{"compound": "Tm6Ti6P3Pt5", "space_group": "F-43m", "method": "ML-DFT-r2SCAN", "phonon-limited resistivity at 300 K [μΩ cm]": 204}
{"compound": "CaC6", "space_group": "P6/mmm", "method": "ML-DFT-r2SCAN", "phonon-limited resistivity at 300 K [μΩ cm]": 16.7}
{"compound": "NaNi47Cu16", "space_group": "I4/mmm", "method": "ML-DFT-r2SCAN", "phonon-limited resistivity at 300 K [μΩ cm]": 5.1}
{"compound": "Mn2Ga2Si", "space_group": "P-3m1", "method": "ML-DFT-PBEsol", "phonon-limited resistivity at 300 K [μΩ cm]": 34.5}